Estimates, from a fitted model

For each compound: ML-estimated band gap [electron-volts]; ML-estimated formation energy [eV/atom]
K2TeS10 | 2.2, -0.42
ZnTaNO2 | 2.8, -1.94
CaN0.05O1.95 | 4.2, -2.25
ZnN2C2Se2 (No. 12) | 3.7, 0.16
PrLiSiSe4 | 2.6, -1.40
IrSn2Ca8O14 | 1.7, -2.73
Sn3NiLi2Se8 | 0.9, -0.62
BiTe0.06Br0.94 | 0.48, -0.51
ErCu3Se3 | 0.9, -0.88
Cu6GePS8 (No. 216) | 1.7, -0.39
GaInCdSe4 | 2.1, -0.71
K8Gd2Sb2Pd9Se21 | 1.2, -0.89
Sr2SiS2O2 | 4.4, -2.67
Fe4SrO7 | 2.0, -1.98
Sr1.6Sm0.4Ca2Ga4O10 | 4.7, -2.78
Ga6Te10As | 1.0, -0.42